These calculated values have been blurred a little, so none is exact

Crystal & System & Method & Remark & Transition level above valence band (0/-1) [eV] \\
\hline
Si & pair made of substitutional Zn and interstitial Cr (Zn(Si)–Crᵢ) & approximate HSE06 hybrid DFT & - & 0.78 \\
2H-MoS₂ & pair made of a substitutional F impurity at the S site and a substitutional Se impurity at the S site (F(S)–Se(S)) & approximate HSE06 hybrid DFT & F_S–Se_S(0) has its parts in two layers; F_S–Se_S(-1) has its parts in two layers & 1.38 \\